LaO0.1F0.9BiSe2's ML-estimated volume per atom is 24.3 Å³ per atom.

CoNi1.88Cr0.12O4's ML-estimated volume per atom is 9.90 Å³ per atom.

MgPd2RuO6's ML-estimated volume per atom is 10.00 Å³ per atom.

H7C7N2ClO [P-1]'s ML-estimated volume per atom is 10.30 Å³ per atom.